Machine-learning estimates, not calculations

1. orthorhombic Ru<sub>2</sub>Si(010) grown on tetragonal CdSnAs<sub>2</sub>(110): surrogate r2SCAN+rVV10 (remark: this method failed a lab check: work of separation) work of separation (WoS) 2.4 J/m^2
2. MAX-phase V<sub>2</sub>GaC(0001) grown on orthorhombic YAlO<sub>3</sub>(110): surrogate r2SCAN+rVV10 (remark: this method failed a lab check: work of separation) work of separation (WoS) 2 J/m^2
3. B2 PrHg(110) grown on tetragonal Ni<sub>3</sub>P(110): surrogate r2SCAN+rVV10 work of separation (WoS) 2.5 J/m^2
4. I41/amd ThCl4(101) on I-42d ZnSnAs2(110): surrogate r2SCAN+rVV10 work of separation (WoS) 0.3 J/m^2
5. monoclinic Pb<sub>2</sub>O<sub>3</sub>(100) grown on orthorhombic CaH<sub>2</sub>(011): surrogate r2SCAN+rVV10 work of separation (WoS) 1.2 J/m^2
6. hexagonal NbSi<sub>2</sub>(0001) grown on ε-Ni<sub>3</sub>N(11-21): surrogate r2SCAN+rVV10 work of separation (WoS) 4.2 J/m^2
7. trigonal La<sub>2</sub>O<sub>2</sub>S(0001) grown on cotunnite-type BaH<sub>2</sub>(001): surrogate r2SCAN+rVV10 work of separation (WoS) 0.8 J/m^2
8. hexagonal WC(10-10) grown on rhombohedral Cs<sub>2</sub>O(0001): surrogate r2SCAN+rVV10 (remark: this method failed a lab check: work of separation) work of separation (WoS) 0.8 J/m^2
9. tetragonal Nb<sub>5</sub>Se<sub>4</sub>(110) grown on cubic MgAu(100): surrogate r2SCAN+rVV10 work of separation (WoS) 1.4 J/m^2
10. anti-ThCr2Si2-type Gd<sub>2</sub>BiO<sub>2</sub>(001) grown on tetragonal TaMoN(001): surrogate r2SCAN+rVV10 work of separation (WoS) 2.3 J/m^2
11. Pm-3m KMgH3(110) on Fm-3m AgCl(100): surrogate r2SCAN+rVV10 work of separation (WoS) 0.8 J/m^2
12. tetragonal Ba<sub>3</sub>SiO<sub>5</sub>(001) grown on tetragonal KAlF<sub>4</sub>(001): surrogate r2SCAN+rVV10 work of separation (WoS) 1 J/m^2
13. hexagonal MnAs(10-10) grown on β-Li<sub>3</sub>Sb(100): surrogate r2SCAN+rVV10 (remark: this method failed a lab check: work of separation) work of separation (WoS) 1 J/m^2
14. Zn(0001) on NaCl(110) (rock salt structure): surrogate r2SCAN+rVV10 (remark: this method failed a lab check: a work of adhesion's change between two substrates) interfacial cleavage energy 0.4 J/m^2
15. P63/mmc WS2(0001) on F-43m GaAs(111)A: surrogate r2SCAN+rVV10 work of separation (WoS) 0.4 J/m^2
16. Fm-3m Cu(100) on Pm-3n Mo3Si(100): surrogate r2SCAN+rVV10 work of separation (WoS) 3.9 J/m^2
17. γ-Ni(111) grown on hexagonal BaAgP(10-10): surrogate r2SCAN+rVV10 (remark: this method failed a lab check: work of separation) work of separation (WoS) 1.9 J/m^2
18. tetragonal TiAlN<sub>2</sub>(001) [rock salt (100)] grown on tetragonal TiAl<sub>3</sub>(112): surrogate r2SCAN+rVV10 work of separation (WoS) 2.2 J/m^2
19. tetragonal SrGa<sub>4</sub>(112) grown on defect chalcopyrite ZnIn<sub>2</sub>Te<sub>4</sub>(100): surrogate r2SCAN+rVV10 (remark: this method failed a lab check: work of separation) work of separation (WoS) 0.8 J/m^2
20. tetragonal Nb<sub>3</sub>Si<sub>2</sub>(111) grown on D019 Ti<sub>3</sub>Al(10-10): surrogate r2SCAN+rVV10 work of separation (WoS) 4.3 J/m^2
21. rhombohedral ZrCl<sub>2</sub>(0001) grown on monoclinic ZnSiO<sub>3</sub>(010): surrogate r2SCAN+rVV10 work of separation (WoS) 0.3 J/m^2
22. Li(110)/W<sub>5</sub>Si<sub>3</sub>(101) interface: surrogate r2SCAN+rVV10 (remark: this method has passed no lab check, and failed one on pairs that react) interfacial cleavage energy 2.3 J/m^2
23. hexagonal NbAu<sub>2</sub>(10-10) grown on orthorhombic BeSiN<sub>2</sub>(100): surrogate r2SCAN+rVV10 (remark: this method failed a lab check: work of separation) work of separation (WoS) 4 J/m^2
24. tetragonal CuBSe<sub>2</sub>(110) grown on tetragonal BaTiO<sub>3</sub>(100): surrogate r2SCAN+rVV10 work of separation (WoS) 0.5 J/m^2
25. D03 Fe<sub>3</sub>Si(110) grown on orthorhombic Sb<sub>2</sub>Se<sub>3</sub>(100): surrogate r2SCAN+rVV10 (remark: this method failed a lab check: work of separation) work of separation (WoS) 1.7 J/m^2
26. cubic K<sub>2</sub>SiF<sub>6</sub>(111) grown on cubic InSb(111)A: surrogate r2SCAN+rVV10 work of separation (WoS) 0.2 J/m^2
27. CoAl(110) on O-ended PdCoO2(0001) (delafossite structure): surrogate r2SCAN+rVV10 (remark: this method has passed no lab check, and failed one on pairs that react) interfacial cleavage energy 3.8 J/m^2
28. tetragonal Rb<sub>2</sub>HgO<sub>2</sub>(001) grown on cubic ZnGa<sub>2</sub>O<sub>4</sub>(100): surrogate r2SCAN+rVV10 work of separation (WoS) 0.9 J/m^2
29. tetragonal Zr<sub>9</sub>S<sub>2</sub>(001) grown on cubic BAs(110): surrogate r2SCAN+rVV10 (remark: this method failed a lab check: work of separation) work of separation (WoS) 3.7 J/m^2
30. pyrite-type PdAs<sub>2</sub>(111) grown on β-TeO<sub>3</sub>(0001): surrogate r2SCAN+rVV10 (remark: this method failed a lab check: work of separation) work of separation (WoS) 2.3 J/m^2
31. D03 LaMg<sub>3</sub>(110) grown on face-centered cubic Au(100): surrogate r2SCAN+rVV10 work of separation (WoS) 3.1 J/m^2
32. cubic VN(100) grown on half-Heusler YPtSb(100): surrogate r2SCAN+rVV10 (remark: this method failed a lab check: work of separation) work of separation (WoS) 1.5 J/m^2